Compound	Space group	Theory	Remark	Highest zone-center phonon frequency [cm-1]
rhombohedral Mg₃(BO₃)₂	No. 167	ML-r2SCAN+rVV10	without LO-TO splitting	1322
trigonal LaScNb₆O₁₂ (lanthanum scandium niobium oxide)	No. 162	ML-r2SCANh	without LO-TO splitting	725
rhombohedral Mg₃Ru₃Pt₉Rh intermetallic	No. 166	ML-r2SCAN	without LO-TO splitting	269
monoclinic NiAs₂Te₄	No. 8	ML-r2SCAN	without LO-TO splitting	218